These calculated values have been blurred a little, so none is exact

| Formula | Space group | System | Theory | Remark | Result |
|---|---|---|---|---|---|
| cubic diamond (C) | - | nearest-neighbor pair of O substituting for C and substitutional Al on the C sublattice | approximate HSE06 | Al_C–O_C(-3) may not be converged; at or just beyond a band edge in HSE06 | ε(-2/-3) − E_V 4.91 eV |
| monoclinic HfO2 | - | nearest-neighbour configuration of substitutional Ta on the Hf site and substitutional In on the Hf site | approximate HSE06 | - | +1/0 charge-state transition energy above the VBM 0 eV |
| HfZrO4 | Pc | single La atom replacing Zr and the H_i defect on neighbouring sites, an ordered alloy | approximate HSE06 | - | transition level above valence band (+1/0) 0.31 eV |
| InGaZnO4 | P2/m | vacant In site paired with H at an interstitial site at nearest-neighbour distance, an ordered alloy | approximate HSE06 | v_In–H_i(+2) can rearrange into a lower defect; the host may rearrange around v_In–H_i(+2); the host may rearrange around v_In–H_i(+1) | ε(+2/+1) above the valence band maximum -0.59 eV |
| rutile SnO2 | - | nearest-neighbor pair of a V_O vacancy and niobium in place of one tin atom | approximate HSE06 | - | energy of the +3/+1 transition above the valence band top 1.92 eV |
| 4H-SiC | P63mc | B in place of one Si atom beside an Al atom occupying a Si site | approximate HSE06 | - | -1/-2 level, VBM-referenced 0.86 eV |
| monoclinic ZrO2 | - | H interstitial as a nearest neighbour of one Ta atom in place of a host Zr atom | approximate HSE06 | - | transition level above valence band (+2/0) 3.62 eV |
| MgO | Fm-3m | B at a site normally held by Mg and Ga on the Mg sublattice on neighbouring sites | approximate HSE06 | B_Mg–Ga_Mg(-2) has rearranged away from the named sites | location of ε(0/-2) above the valence band edge 6.13 eV |
| anatase TiO2 | I41/amd | Y replacing a Ti atom beside N in place of one O atom | approximate HSE06 | N_O–Y_Ti(+6) may not be converged; N_O–Y_Ti(+4) has rearranged away from the named sites; N_O–Y_Ti(+4) may not be converged; the host may rearrange around N_O–Y_Ti(+4); the host may rearrange around N_O–Y_Ti(+6) | transition level above valence band (+6/+4) 1.19 eV |
| rutile GeO2 | - | Al_Ge-N_O complex | approximate HSE06 | Al_Ge–N_O(+4) may not be converged; Al_Ge–N_O(+3) has rearranged away from the named sites | E(+4/+3) − E_VBM 0.79 eV |